Output of a DFT surrogate for materials that may not exist (not calculations):

ML-r²SCAN+rVV10 predicts that Sn2CdHgP4 [No. 82] has a minimum lattice thermal conductivity of 0.59 W/(m K). ML-r2SCAN gives GaRu3 [No. 140] (remark: probably metallic, and in good metals electrons carry most of the heat) a minimum lattice thermal conductivity of 1.2 W/(m K). ML-r2SCAN gives Ti2SmNdO7 [No. 2] a minimum lattice thermal conductivity of 1.5 W/(m K). ML-r²SCAN+U predicts that NiSrF5 [No. 19] has a minimum lattice thermal conductivity of 1.0 W/(m K). ML-r2SCAN gives Ag5Y4Ca [No. 123] (remark: probably metallic, and in good metals electrons carry most of the heat) a minimum lattice thermal conductivity of 0.54 W/(m K). ML-r2SCAN gives Bi3O4 [No. 55] a minimum lattice thermal conductivity of 0.43 W/(m K). ML-r2SCAN gives Ga3Ta6Y2Sb3Te4 [No. 99] (remark: probably metallic, and in good metals electrons carry most of the heat) a minimum lattice thermal conductivity of 0.56 W/(m K). ML-r2SCAN predicts that CoNbCeAs2 [No. 186] (remark: probably metallic, and in good metals electrons carry most of the heat) has a minimum lattice thermal conductivity of 0.83 W/(m K). ML-r2SCAN predicts that GdF [No. 221] (remark: probably metallic, and in good metals electrons carry most of the heat) has a minimum lattice thermal conductivity of 0.66 W/(m K). ML-r2SCAN predicts that InIr5Ca4 [No. 12] (remark: probably metallic, and in good metals electrons carry most of the heat) has a minimum lattice thermal conductivity of 0.59 W/(m K). ML-r2SCAN predicts that Gd3O4 [No. 55] has a minimum lattice thermal conductivity of 0.9 W/(m K). ML-r2SCAN gives Cu4PrN8 [No. 139] (remark: probably metallic, and in good metals electrons carry most of the heat) a minimum lattice thermal conductivity of 1.1 W/(m K).